Machine-learning estimates, not calculations

We ran ML-HSE on the F–K complex (F$_{C}$–K$_{i}$) in 4H-SiC and found that its binding energy (positive if they attract) (F_C(+3) + K_i(+1) → F_C–K_i(+4)) is -1.08 eV.

We ran surrogate HSE on the Fe–Co complex (Fe$_{B}$–Co$_{i}$) in h-BN and found that its binding energy (positive if they attract) (Fe_B(-1) + Co_i(0) → Fe_B–Co_i(-1)) is 1.75 eV.